Values estimated by a neural network for real and hypothetical materials (not first-principles results):

Q: What does ML-r2SCAN give for Zr4Sc3TaN8 in P63/mmc?
A: The N(EF) is 0.181 per eV per atom.

Q: What does ML-r²SCAN+rVV10 shifted to the HSE06 gap give for CeThS4 in P4/mmm?
A: The predicted excess of the optical onset over the energy gap is 0.341 eV.

Q: What does ML-r²SCAN+rVV10 with HSE06 band edges give for P63/mmc WB2(0001) on F-43m SiC(100) (remark: this method failed a lab check)?
A: The barrier height ΦBp is 1.89 eV.

Q: What does ML-r2SCAN give for AgGa(SO4)2 in C2/m?
A: The vibrational contribution to the free energy at 50 K is 90.3 meV atom⁻¹.

Task: estimate the ML-r²SCAN+rVV10 result for I4H4ClTeN2S in P-1.
Answer: κph,min 0.339 W m⁻¹ K⁻¹

Q: What does ML-r2SCAN give for Ca2Pt3Zr in Pmna?
A: The N(EF) is 0.457 per eV per atom.

Q: What does ML-r2SCAN give for TaNbZnPd in Pmmm?
A: The reflectivity at 550 nm is 57.2 %.

Q: What does ML-r²SCAN+rVV10 shifted to the HSE06 gap give for MgCd2SbP in C2/m?
A: The predicted excess of the optical onset over the energy gap is 0.310 eV.

Task: estimate the ML-r²SCAN+rVV10, against HSE06's band edges result for an interstitial H atom (H(i)) in ordered Sn0.125Ge0.875Te in R3m.
Answer: ionisation energy of the defect's deepest level with respect to the closer band edge 0.148 eV

Q: What does ML-r2SCAN give for Ta3V5Al in Imm2?
A: The Fermi-level spin polarization magnitude is 1.4 %.

Q: What does ML-r2SCAN give for NaZrIn3SnPd9 in Cm?
A: The reflectivity at 550 nm is 54.7 %.

Q: What does ML-r2SCAN give for La2Mg4TaIn8Co in P1?
A: The largest intraband plasma frequency is 3.06 eV.

Task: estimate the ML-r2SCAN result for CaLa6ThC10 in C2/m.
Answer: resistivity–mean free path product (ρλ) 25.9 ×10⁻¹⁶ Ω m²

Q: What does ML-r2SCAN give for CoPt4Ga5 in P4/mmm?
A: The average interband ε₂ between 800 and 2500 nm is 24.9.

Q: What does ML-r²SCAN shifted to the HSE06 gap give for Li4Hf3Se8 in P3?
A: The optical absorption coefficient for vertical transitions at a wavelength of 589 nm is 0.0 per μm.

Task: estimate the ML-r²SCAN+rVV10 result for V2WSe6 in C2/m.
Answer: VLT (10 nm film) 37.1 %

Q: What does ML-r²SCAN+rVV10 give for Hf2AsTe in R-3m?
A: The average volume per atom is 21.9 Å³/atom.

Task: estimate the ML-r2SCAN result for KCuHfS3 in P6_3/m.
Answer: width of the widest forbidden frequency range between phonon bands 11 cm-1

Task: estimate the ML-r2SCAN result for Pr2Ni3PdP4 in Pmm2.
Answer: binding energy per atom relative to free atoms (SOC included) 4.98 eV/atom

Q: What does ML-r²SCAN+rVV10 give for Sn4AsSbS2 in P2/m?
A: The energy of the lowest plasmon mode is 16.1 eV.

Q: What does ML-r²SCAN+rVV10 and r²SCAN give for TlI (thallium monoiodide) in C2/m?
A: The ⟨ħω_LO⟩ is 12.0 meV.

Task: estimate the ML-r²SCAN+rVV10 shifted to the HSE06 gap result for LuSbO3 in P3_1.
Answer: refractive index at 589 nm 2.09

Q: What does ML-r2SCAN give for Mg3BeNbMo5 in P6mm?
A: The reflectivity at 550 nm is 58.4 %.

Task: estimate the ML-r2SCAN result for TiMnRuIr in F-43m.
Answer: CIE L* 80.2